Neural-network predictions for materials that may not exist (not simulated directly)

[ML-DFT-r2SCAN] Mo2La3 (space group C2/c): plasma energy ħω_p = 2.13 eV